Sc<sub>2</sub>Al<sub>3</sub>PO<sub>10</sub> (space group C2) was studied in ML-HSE06, where its low-frequency dielectric constant equals 10.9.

Cs<sub>2</sub>BaNa<sub>2</sub>Mg<sub>6</sub>CuAs<sub>5</sub> (space group P2<sub>1</sub>/c) was studied in ML-r2SCAN and r2SCAN+rVV10, where its low-frequency dielectric constant equals 14.4.

Within ML-LDA, BaLaSbTiO<sub>6</sub> (space group P2<sub>1</sub>/m) is found to have a low-frequency dielectric constant of 39.4.

Ni(SH)Br (space group Pmn2<sub>1</sub>) was studied in ML-r2SCAN and r2SCAN+rVV10, where its low-frequency dielectric constant equals 8.3.

Within ML-r2SCAN+U+rVV10 and HSE06, MnZr2S6 (space group P-3m1) is found to have a low-frequency dielectric constant of 30.3.

Within ML-r2SCAN+U and HSE06, Ba<sub>3</sub>Ce<sub>2</sub>Fe<sub>11</sub>O<sub>22</sub> (space group Cm) is found to have a low-frequency dielectric constant of 24.1.

Within ML-r2SCAN+U and HSE06, Mn<sub>5</sub>Fe<sub>2</sub>O<sub>8</sub> (space group P1) is found to have a low-frequency dielectric constant of 15.6.

Within ML-r2SCAN and r2SCAN+rVV10, K<sub>4</sub>TlP<sub>5</sub> (space group Cmc2<sub>1</sub>) is found to have a low-frequency dielectric constant of 10.2.

Within ML-r2SCAN and r2SCAN+rVV10, RbLuS<sub>2</sub> (space group P6<sub>3</sub>/mmc) is found to have a low-frequency dielectric constant of 10.5.

Within ML-r2SCAN+U and HSE06, TlVO<sub>3</sub> (space group Pnma) is found to have a low-frequency dielectric constant of 15.0.

Within ML-r2SCAN+U and HSE06, Ni5H4Se3O13 (space group R-3) is found to have a low-frequency dielectric constant of 6.36.

Ba2Mn4Fe3F25 (space group C2/m) was studied in ML-r2SCAN+U and HSE06, where its low-frequency dielectric constant equals 8.2.

Zn<sub>3</sub>Sb<sub>2</sub>AsF<sub>21</sub> (space group Imma) was studied in ML-r2SCAN and HSE06, where its low-frequency dielectric constant equals 4.97.

Mg<sub>4</sub>Se<sub>3</sub>SO<sub>12</sub> (space group P-1) was studied in ML-r2SCAN+U and HSE06, where its low-frequency dielectric constant equals 6.36.

Within ML-r2SCAN+U and HSE06, CuMg<sub>11</sub>Ni<sub>12</sub>O<sub>24</sub> (space group C2/m) is found to have a low-frequency dielectric constant of 11.1.

Rb<sub>2</sub>Zn<sub>2</sub>HfS<sub>5</sub> (space group Cmcm) was studied in ML-r2SCAN and r2SCAN+rVV10, where its low-frequency dielectric constant equals 18.7.

Within ML-r2SCAN, Bi<sub>12</sub>AuIn<sub>19</sub>O<sub>48</sub> (space group P1) is found to have a low-frequency dielectric constant of 26.2.

Within ML-r2SCANh, Ag<sub>6</sub>Re<sub>2</sub>O<sub>8</sub>TeS (space group P2<sub>1</sub>) is found to have a low-frequency dielectric constant of 8.4.

Within ML-r2SCAN, AgAlBr<sub>4</sub> (space group P-42c) is found to have a low-frequency dielectric constant of 4.86.

Within ML-r2SCAN, TaNbNiSn2Ir (space group Cm) is found to have a low-frequency dielectric constant of 29.2.

AgI<sub>3</sub>O<sub>8</sub> (space group P-4) was studied in ML-r2SCAN, where its low-frequency dielectric constant equals 14.7.

Within ML-r2SCAN+U, Ac<sub>3</sub>La<sub>4</sub>Y<sub>2</sub>Al<sub>3</sub>O<sub>18</sub> (space group R-3) is found to have a low-frequency dielectric constant of 32.4.

Within ML-r2SCAN+rVV10, ErYO<sub>3</sub> (space group Pnma) is found to have a low-frequency dielectric constant of 30.6.

Within ML-r2SCAN and r2SCAN+rVV10, KIrSeS (space group P-3m1) is found to have a low-frequency dielectric constant of 10.8.

Within ML-r2SCAN and r2SCAN+rVV10, Ca<sub>4</sub>Te<sub>3</sub>S (space group P4/mmm) is found to have a low-frequency dielectric constant of 12.4.

Sc(TeO3)H (space group Pnna) was studied in ML-r2SCAN, where its low-frequency dielectric constant equals 11.5.

Within ML-r2SCAN, AuPO<sub>4</sub> (space group C2/c) is found to have a low-frequency dielectric constant of 5.70.

FrCo(HSnO<sub>2</sub>)<sub>3</sub> (space group P6<sub>3</sub>22) was studied in ML-r2SCAN+U and HSE06, where its low-frequency dielectric constant equals 9.8.

Within ML-r2SCAN+rVV10 and HSE06, C<sub>12</sub>H<sub>22</sub>O<sub>2</sub> (space group P2<sub>1</sub>) is found to have a low-frequency dielectric constant of 3.62.

Within ML-r2SCAN, Ge<sub>2</sub>SiS<sub>6</sub> (space group R-3m) is found to have a low-frequency dielectric constant of 13.6.

Within ML-r2SCAN, Mg2SiSe4 (space group Pnma) is found to have a low-frequency dielectric constant of 9.8.

AgBSe<sub>2</sub> (space group P2<sub>1</sub>) was studied in ML-r2SCAN, where its low-frequency dielectric constant equals 9.9.